Estimated by a model fitted to DFT

monoclinic ordered Hf$_{0.5}$Zr$_{0.5}$O$_2$ [Pc, monoclinic], defect pair of Li at the Hf position and Mn at the Zr position (LiHf–MnZr), compositionally ordered alloy by surrogate HSE06 (remark: shallow levels aren't counted) → charge-state transition level (-/0) referenced to the VBM 1.38 eV
4H-SiC [P63mc], S on C's site next to S on C's site by estimated HSE06 (remark: shallow levels aren't counted) → charge-state transition level (0/+) referenced to the VBM 2.82 eV
monoclinic hafnium oxide [P2$_1$/c, monoclinic], defect pair of interstitial Cu and interstitial Li ($\mathrm{Cu_{i}}$–$\mathrm{Li_{i}}$) by surrogate HSE06 (remark: shallow levels aren't counted) → charge-state transition level (2-/0) referenced to the VBM 5.6 eV
theta-alumina [C2/m, monoclinic], defect pair of B at the Al position and interstitial Cu ($\mathrm{B_{Al}}$–$\mathrm{Cu_{i}}$) by ML-estimated HSE06 (remark: shallow levels aren't counted) → charge-state transition level (+/2+) referenced to the VBM 2.31 eV
monoclinic ZrO2 [P21/c], In on Zr's site next to interstitial F by ML-estimated HSE06 (remark: shallow levels aren't counted) → charge-state transition level (2-/0) referenced to the VBM 1.69 eV
2H-aluminum nitride, defect pair of Mn at the Al position and P at the N position (MnAl–PN) by ML-HSE06 (remark: shallow levels aren't counted) → charge-state transition level (+/2+) referenced to the VBM 1.01 eV
anatase titanium dioxide, defect pair of W at the Ti position and a Ti vacancy (WTi–VTi) by estimated HSE06 (remark: shallow levels aren't counted) → charge-state transition level (2-/2+) referenced to the VBM 1.65 eV
wurtzite gallium nitride [P6$_3$mc, hexagonal], defect pair of Hf at the Ga position and interstitial Co ($\mathrm{Hf_{Ga}}$–$\mathrm{Co_{i}}$) by ML-HSE06 (remark: shallow levels aren't counted) → charge-state transition level (0/+) referenced to the VBM 3.1 eV
zinc-blende ZnS [F-43m], Br on S's site next to Mn on Zn's site by surrogate HSE06 (remark: shallow levels aren't counted) → charge-state transition level (+/2+) referenced to the VBM 0.04 eV
cubic gallium arsenide, defect pair of O at the As position and interstitial Li ($\mathrm{O_{As}}$–$\mathrm{Li_{i}}$) by ML-estimated HSE06 (remark: shallow levels aren't counted) → charge-state transition level (0/2+) referenced to the VBM 0.46 eV
tetragonal strontium titanate [I4/mcm, tetragonal], defect pair of Cu at the Ti position and F at the O position (CuTi–FO) by estimated HSE06 (remark: shallow levels aren't counted) → charge-state transition level (2-/-) referenced to the VBM 1.82 eV
zinc blende Si$_{0.5}$Ge$_{0.5}$, defect pair of Pd at the Si position and Sb at the Si position (PdSi–SbSi), compositionally ordered alloy by surrogate HSE06 (remark: shallow levels aren't counted) → charge-state transition level (0/+) referenced to the VBM 0.3 eV
sinoite (disilicon dinitride oxide), defect pair of C at the N position and Y at the Si position (CN–YSi) by ML-estimated HSE06 (remark: shallow levels aren't counted) → charge-state transition level (2-/-) referenced to the VBM 3.82 eV
diamond cubic silicon, defect pair of B on a lattice site and Ga on a lattice site (BSi–GaSi) by ML-HSE06 (remark: shallow levels aren't counted) → charge-state transition level (-/0) referenced to the VBM 0.21 eV
molybdenite (molybdenum disulfide) [P6$_3$/mmc, hexagonal], defect pair of Ba at the Mo position and Nb at the Mo position (BaMo–NbMo) by ML-HSE06 (remark: shallow levels aren't counted) → charge-state transition level (2-/-) referenced to the VBM 0.89 eV
C-type yttrium oxide, defect pair of Be at the Y position and an O vacancy (BeY–VO) by ML-estimated HSE06 (remark: shallow levels aren't counted) → charge-state transition level (-/0) referenced to the VBM 4.75 eV
beta-silicon nitride [P6$_3$/m, hexagonal], defect pair of Se at the N position and interstitial Si ($\mathrm{Se_{N}}$–$\mathrm{Si_{i}}$) by estimated HSE06 (remark: shallow levels aren't counted) → charge-state transition level (+/2+) referenced to the VBM 2.25 eV
α-quartz silica [P3$_2$21, trigonal], defect pair of Sc at the Si position and interstitial O ($\mathrm{Sc_{Si}}$–$\mathrm{O_{i}}$) by ML-HSE06 (remark: shallow levels aren't counted) → charge-state transition level (0/+) referenced to the VBM 1.19 eV
zinc blende indium phosphide, defect pair of Na at the In position and Zn at the In position (NaIn–ZnIn) by ML-estimated HSE06 (remark: shallow levels aren't counted) → charge-state transition level (3-/2-) referenced to the VBM 0.85 eV
wurtzite ZnO [P63mc], Ca on Zn's site next to interstitial Fe by ML-predicted HSE06 (remark: shallow levels aren't counted) → charge-state transition level (2+/3+) referenced to the VBM 0.29 eV
cubic calcium fluoride, defect pair of Br at the F position and Ta at the Ca position (BrF–TaCa) by ML-predicted HSE06 (remark: shallow levels aren't counted) → charge-state transition level (-/0) referenced to the VBM 8.23 eV
cassiterite (SnO2), complex of a Se-for-O substitution and a Re-for-Sn substitution by ML-predicted HSE06 (remark: shallow levels aren't counted) → charge-state transition level (3+/5+) referenced to the VBM 0.25 eV
rock salt magnesium oxide, defect pair of a Mg vacancy and interstitial Fe ($\mathrm{V_{Mg}}$–$\mathrm{Fe_{i}}$) by ML-predicted HSE06 (remark: shallow levels aren't counted) → charge-state transition level (-/0) referenced to the VBM 4 eV
C [Fd-3m], Be on C's site next to interstitial Cu by surrogate HSE06 (remark: shallow levels aren't counted) → charge-state transition level (0/+) referenced to the VBM 0.56 eV